Compound; Symmetry; Case; Theory; Result
Cu₂ZnSiTe₃S; Cm; -; ML-r²SCAN+rVV10; isotopically pure average lattice thermal conductivity at 300 K (r2SCAN, BTE) 6 W m-1 K-1
NaAlSn₅; P1; -; ML-r2SCAN; isotopically pure average lattice thermal conductivity at 300 K (r2SCAN, BTE) 1.0 W m-1 K-1
Cs₂LiInF₆; Fm3̄m; at 300 K; ML-r2SCAN; monoisotopic lattice thermal conductivity 1.3 W m-1 K-1
Cs₃Rb₂Mn₅F₂₀; P2₁/c; at 300 K; ML-r²SCAN+U; monoisotopic lattice thermal conductivity 0.6 W m-1 K-1